Learned estimates of DFT results for known or invented materials:

Ca6ZrS8 (Fm-3m, #225), calculated at 300 K | ML-r²SCAN | isotopically pure lattice thermal conductivity: 5.9 W/(m K)